Predictions of a model fitted to DFT for known or invented materials (not simulated directly)

* NbB/BP (001): ML-r²SCAN interface energy 2.05 J/m²
* Zr3Pd2NiIn2Sb (Amm2), (102) surface: ML-r²SCAN surface formation energy 1.47 J/m²
* CsHgSe3Y (Cmcm, no. 63), Va_{Hg}, Δμ at the growth limit of lowest defect ΔH_f: ML-r2SCAN+rVV10 with HSE06 band edges (remark: further charges may be stable) midgap formation energy 0.60 eV
* CaCrGeHgO12P2(001) slab (Pm, no. 6), from the bulk band edges: ML-HSE VBM depth below vacuum 8.73 eV